Approximate values: calculated results with some random noise added.

The approximate r²SCAN value of the relative energy of the most stable configuration found at 4.56 Å separation (q = +4, closest pair set to zero) for Si on Zn's site next to Sn on Zn's site in wurtzite ZnO (P63mc) (remark: Si_Zn–Sn_Zn(+4) may not be converged) is -0.16 eV.
Question: For the magnesium-nitrogen pair (Mg_Hf–N_O) in hafnium oxide (HfO2) (Pca21, no. 29), what is the relative energy of the most stable configuration found at 4.16 Å separation (q = -3, closest pair set to zero) in approximate r²SCAN? Answer: about -0.3 eV.
Property: relative energy of the most stable configuration found at 5.28 Å separation (q = -1, closest pair set to zero); system: the phosphorus-vacancy pair (P_Se–Va_W) in 2H-WSe2 (P63/mmc, no. 194) (remark: P_Se–v_W can rearrange into a lower defect); approximate r²SCAN value: about 0.40 eV.
Modelling the aluminum-aluminum pair (Al_Si–Al_Si) in zinc-blende SiC with approximate r²SCAN, one finds that the relative energy of the most stable configuration found at 4.36 Å separation (q = -2, closest pair set to zero) is about -0.14 eV.
Applied to C on As's site next to Te on As's site in zinc-blende GaAs (F-43m), approximate r²SCAN gives the relative energy of the most stable configuration found at 5.67 Å separation (q = 0, closest pair set to zero) as 0.14 eV.
Note on C on Si's site next to Zn on Si's site in diamond cubic Si (Fd-3m): relative energy of the most stable configuration found at 4.52 Å separation (q = -2, closest pair set to zero) with approximate r²SCAN is 0.70 eV.
In the approximate r²SCAN description of the carbon-fluorine pair (C_O–F_O) in bixbyite In2O3, the relative energy of the most stable configuration found at 4.33 Å separation (q = -1, closest pair set to zero) is 0.34 eV.
The approximate r²SCAN functional places the relative energy of the most stable configuration found at 3.89 Å separation (q = -1, closest pair set to zero) for the aluminum-germanium pair (Al_Si–Ge_Si) in beta-Si3N4 at -0.09 eV.
Within approximate r²SCAN, the relative energy of the most stable configuration found at 3.96 Å separation (q = +1, closest pair set to zero) for La on Zr's site next to a vacancy of O in monoclinic ZrO2 (P21/c) comes to 0.9 eV.
When the nitrogen-rhenium pair (N_S–Re_Mo) in 2H-MoS2 (P63/mmc, no. 194) is treated with approximate r²SCAN, the relative energy of the most stable configuration found at 4.61 Å separation (q = 0, closest pair set to zero) is about 0.2 eV.
